Estimated by a model fitted to DFT

compound & space group & system & theory & result \\
\hline
monoclinic ZrO2 & P21/c & Al on Zr's site next to Na on Zr's site & ML-predicted HSE06 & association energy (Al_Zr[-1] + Na_Zr[+1] -> (Al_Zr-Na_Zr)[0], > 0 is attractive) 1.46 eV \\
monoclinic hafnium(IV) oxide & P2₁/c & interstitial Be atom complexed with an In-on-Hf substitution & ML-estimated HSE06 & association energy (In_Hf[-1] + Beᵢ[-1] -> (In_Hf-Beᵢ)[-2], > 0 is attractive) 0.19 eV \\
carbon & Fd3̄m & Sᵢ diffusion, diamond-cubic, charge state +2 & ML-predicted r²SCAN & migration barrier 2.25 eV \\
hexagonal La2O3 & P-3m1 & Ga on La's site next to Ge on La's site & estimated HSE06 & association energy (Ga_La[+1] + Ge_La[+1] -> (Ga_La-Ge_La)[+2], > 0 is attractive) 0.33 eV \\